## C2H6SeSCl2 [P21]
ML-HSE results
estimated bandgap: 3.7 eV